Estimates for ideal, clean interfaces

Compound; Functional; Remark; Work of separation [J/m²]
P63/mmc Tl(10-11) on I4/mmm Ca4As2O(101); ML-r2SCAN+rVV10; this method failed a lab check: work of separation; 0.83
Ta₅Ge₃(110)/VB(001); ML-r2SCAN+rVV10; -; 4.82
YIr₂(111)/Sc₂O₂S(0001); ML-r2SCAN+rVV10; this method failed a lab check: work of separation; 1.67
Cr₂AlC(101̄0)/BaPdS₂(110); ML-r2SCAN+rVV10; this method failed a lab check: work of separation; 1.04
ZrN(100)/RuGa₂(001); ML-r2SCAN+rVV10; this method failed a lab check: work of separation; 2.24
InF₃(101̄4)/CuAlS₂(110); ML-r2SCAN+rVV10; -; 1.36
Y(0001) bonded to ZrO₂(111) (baddeleyite type); ML-r2SCAN+rVV10; this method failed a lab check: a work of adhesion's change between two substrates; 1.93
Fddd TiSi2(111) on R-3m NaInS2(10-11); ML-r2SCAN+rVV10; this method failed a lab check: work of separation; 0.55